Fe<sub>2</sub>Y<sub>5</sub> in C2/c by ML-DFT-r2SCAN -> ω<sub>p</sub> 1.37 eV
PbHf0.75Ti0.25O3/PbZr0.5Ge0.5O3 on LSAT(001) by an ML model of a dielectric-dependent hybrid + spin-orbit coupling (remark: this method failed a lab check) -> valence band offset ΔE<sub>v</sub> (positive if lower in PbZr<sub>0.5</sub>Ge<sub>0.5</sub>O<sub>3</sub>) 0.21 eV
Sc2SiO5 in C2/c, O migration by the interstitial mechanism, path: the easiest by ML-HSE06 on a learned potential's paths -> migration barrier 0.82 eV
face-centered cubic Pt, dilute Al solute by ML-DFT-r2SCAN -> dissolution energy from the elemental solute -2.96 eV